Machine-learning estimates, not calculations

Formula & Theory & Remark & Work of separation [J/m²] \\
\hline
cubic ScPd$_3$(100) deposited on hexagonal vanadium diboride (10-12) & ML-estimated r²SCAN+rVV10 & - & 3.81 \\
orthorhombic barium magnesium fluoride (010) deposited on cubic platinum diphosphide (110) & ML-estimated r²SCAN+rVV10 & - & 0.45 \\
cubic iridium(100) deposited on tetragonal germanium dioxide (101) & ML-estimated r²SCAN+rVV10 & this method failed a lab check: work of separation & 2.28 \\
Pbcn V2C(111) on P-62m Pt2Ge(10-11) & ML-estimated r²SCAN+rVV10 & - & 4.33 \\
orthorhombic tungsten ditelluride (001) deposited on delafossite PtCoO$_2$(01-12) & ML-estimated r²SCAN+rVV10 & - & 0.73 \\
Pm-3m ThRh3(100) on F-43m LuNiSb(100) & ML-estimated r²SCAN+rVV10 & this method failed a lab check: work of separation & 3.59 \\
orthorhombic nickel germanide (001) deposited on tetragonal Hf$_2$Ge(101) & ML-estimated r²SCAN+rVV10 & - & 3.13 \\
cubic LaMg$_2$(110) deposited on cubic ruthenium aluminide (100) & ML-estimated r²SCAN+rVV10 & - & 4.23 \\
P4/mmm TaRu(111) on P4/nmm CaHCl(001) & ML-estimated r²SCAN+rVV10 & this method failed a lab check: work of separation & 0.68 \\
hexagonal magnesium diboride (0001) deposited on FeB-type zirconium monogermanide (001) & ML-estimated r²SCAN+rVV10 & - & 3.39 \\
Fm-3m Ac(100) on Pm-3m SrTiO3(100) & ML-estimated r²SCAN+rVV10 & this method failed a lab check: work of separation & 2.69 \\
cubic SrMg(100) deposited on cubic germanium(100) & ML-estimated r²SCAN+rVV10 & this method failed a lab check: work of separation & 2.79 \\
WC-type zirconium monotelluride (10-11) deposited on orthorhombic indium(I) iodide (010) & ML-estimated r²SCAN+rVV10 & this method failed a lab check: work of separation & 1.03 \\
cubic niobium carbide (100) deposited on orthorhombic GeAsSe(001) & ML-estimated r²SCAN+rVV10 & this method failed a lab check: work of separation & 0.57 \\
tetragonal Nb$_5$Ge$_3$(110) deposited on rhombohedral boron(01-12) & ML-estimated r²SCAN+rVV10 & this method failed a lab check: work of separation & 4.16 \\
antimony(0001) deposited on osmium dioxide (101) (rutile type) & ML-estimated r²SCAN+rVV10 & this method has passed no lab check, and failed one on pairs that react & 0.88 \\